Hf0.89Y0.11O1.909    ML-estimated elastic constant C12    120 GPa